Surrogate-model predictions (not first-principles results).

compound, symmetry, method, ratio of bulk modulus to shear modulus
Mg4Zr8Zn2In4Ag, "P3m1, No. 156", ML-r²SCAN, 1.94
Y16Cd3HgTe12, P-4m2, ML-r2SCAN+rVV10, 1.85
ScCoGa4, "Pmm2, No. 25", ML-r²SCAN, 1.90
Sc4CdSe2, "Cmcm, No. 63", ML-r²SCAN, 2.08
Ag3H15C19N2O11, "P-1, No. 2", ML-r2SCAN+rVV10, 3.03
FeCoPdRu5, "C2/m, No. 12", ML-r²SCAN, 1.99
ThMnNiGe2, "I4mm, No. 107", ML-r²SCAN, 1.89
TiNbB, P63/mmc, ML-r²SCAN, 1.69
K2SrV4O12, "P4/nbm, No. 125", ML-r²SCAN, 1.81
La2Pt3CuGe4, P-4m2, ML-r²SCAN, 2.86
Pb2YPdO6, "P21/c, No. 14", ML-r²SCAN, 2.51
Sc2Mg6N, R-3m, ML-r²SCAN, 1.74
Mg2Co4GeAs3, P-4m2, ML-r²SCAN, 2.48
ScZrF2, "P4/mmm, No. 123", ML-r²SCAN, 1.93
Zr3TaTe8, R-3m, ML-r2SCAN+rVV10, 1.68
AgPa(PO4)2, "P21/m, No. 11", ML-r²SCAN, 1.94